Cs5K5AuBr8Cl [Pmn2_1, no. 31] / ML-HSE06 / estimated band gap 4.33 eV
NaClW3O12 [C2, no. 5] / ML-HSE06 / estimated band gap 3.30 eV
K2CeN2 [P-3m1] / ML-HSE06 / estimated band gap 2.01 eV
Ca2Mg3Ti6O17 [P2_1/c, no. 14] / ML-HSE06 / estimated band gap 4.63 eV
V2O(AsO4) [R-3, no. 148] / ML-HSE06 / estimated band gap 2.13 eV
Mg2PbO4 [Cmce] / ML-HSE06 / estimated band gap 2.57 eV
Sr2Mg3Ti10N15 [Cm] / ML-HSE06 / estimated band gap 0.00 eV
BaPdN [P4_2/mmc, no. 131] / ML-HSE06 / estimated band gap 0.00 eV
Ca6Pd5RuF24 [Fmmm, no. 69] / ML-HSE06 / estimated band gap 2.16 eV
Y5Sn13Sb2Te8Se [R-3m, no. 166] / ML-HSE06 / estimated band gap 0.00 eV
KMnP4O12 [C2/m] / ML-HSE06 / estimated band gap 3.46 eV
KBiAgCl6 [C2, no. 5] / ML-HSE06 / estimated band gap 1.62 eV
RbUCl4 [C2/c] / ML-HSE06 / estimated band gap 1.28 eV
Sc2NbC2N [Amm2, no. 38] / ML-HSE06 / estimated band gap 0.00 eV
ZnGe2F6 [P-3, no. 147] / ML-HSE06 / estimated band gap 5.27 eV
RbTlIn2Cl8 [I-4] / ML-HSE06 / estimated band gap 4.77 eV